Machine-learning estimates, not calculations

4H-SiC, Cl–O complex (Cl_C–O_Si)
functional: estimated HSE06
remark: shallow levels aren't counted
charge-state transition level (3+/2+) referenced to the VBM: 1.17 eV